Surrogate-model predictions

Formula	Method	Remark	Result
Fd-3m ZnGa2O4(111) on P63/mmc MoTe2(0001)	estimated r²SCAN+rVV10	-	work of separation per unit area 0.63 J/m2
AgMg(110) on ZrN(001) (rock salt structure)	estimated r²SCAN+rVV10	this method has passed no lab check, and failed one on pairs that react	interface separation energy 1.55 J/m2